Properties predicted by machine learning for real and hypothetical materials (not calculations).

## Pb2Ru9Be6O40 (Cmmm)
ML-r2SCAN results
ΔH_f: -1.2 eV atom⁻¹

## RhGa3O6 (P21/m)
ML-r2SCAN results
ΔH_f: -1.8 eV atom⁻¹